{"compound": "Sr3B2Se6", "space_group": "C2/c", "method": "ML-HSE06", "predicted VBM–CBM gap [eV]": 2.8}
{"compound": "Ti6IrZrO", "space_group": "#31", "system": "(001) slab", "method": "ML-PBEsol", "E_surf [J/m2]": 2.2}
{"compound": "a-Hf0.8Si0.2O1.71N0.19 on a 4H-SiC substrate", "method": "ML-r2SCAN with hybrid band edges", "remark": "a learned potential made the glass; this method failed a lab check", "electron barrier from 4H-SiC into Hf0.8Si0.2O1.71N0.19 [eV]": 1.0}
{"compound": "cadmium telluromolybdate (CdMoTeO6)", "space_group": "#113", "method": "ML-HSE06", "predicted VBM–CBM gap [eV]": 4.3}
{"compound": "non-crystalline Pt0.17B0.5N0.08H0.25 (2.484 g/cc)", "method": "ML-r2SCAN+rVV10", "remark": "a learned potential made the glass", "Young's modulus of elasticity [GPa]": 243}
{"compound": "β-(InxGa1−x)2O3 (x = 0.125)–β-(AlxGa1−x)2O3 (x = 0.75) heterointerface, (010) orientation, at the in-plane lattice constant of β-Al0.5In0.5GaO3", "method": "an ML model of a dielectric-dependent hybrid with spin–orbit coupling", "remark": "this method failed a lab check", "hole barrier from β-In0.25Ga1.75O3 into β-Al1.5Ga0.5O3 [eV]": 0.1}
{"compound": "TaHf", "space_group": "#225", "method": "ML-r2SCAN", "plasma energy [eV]": 7.4}
{"compound": "Sn5Ge11Te10S6", "space_group": "Ama2", "method": "ML-DD-r2SCANH with spin-orbit coupling", "predicted VBM–CBM gap [eV]": 0.6}
{"compound": "Y2RhCuAl4", "space_group": "#38", "method": "ML-r2SCAN", "ΔHf [eV per atom]": -0.7}
{"compound": "amorphous B56K25Ta19 oxide", "method": "ML-r2SCAN+rVV10", "remark": "a learned potential made the glass", "energy of formation [eV per atom]": -2.6}
{"compound": "ZnNi4O5", "space_group": "Immm", "method": "ML-r2SCAN+U and HSE06", "high-frequency dielectric constant": 4.8}
{"compound": "Be7P", "space_group": "#87", "system": "(213) slab", "method": "ML-r2SCAN", "workfunction [eV]": 4.3}
{"compound": "a-Al2O3 with a crystalline MoTa metal gate", "method": "ML-r2SCAN", "remark": "a learned potential made the glass; this method failed a lab check", "gate electrode EWF [eV]": 4.2}
{"compound": "B4GeTe7", "space_group": "#92", "method": "ML-r2SCAN+rVV10", "remark": "without LO-TO splitting", "highest-frequency Γ mode without LO–TO splitting [cm^-1]": 650}
{"compound": "Ba2TiMn2In", "space_group": "#146", "method": "ML-r2SCAN", "plasma energy [eV]": 1.6}
{"compound": "tetragonal Pd4Se(001) deposited on hexagonal AlN(11-20)", "method": "ML-r2SCAN+rVV10", "remark": "this method failed a lab check", "ideal work of separation [J/m2]": 2.3}